amorphous Se67La33 oxide / an ML model of a learned potential / density (d): 4.4 g/cc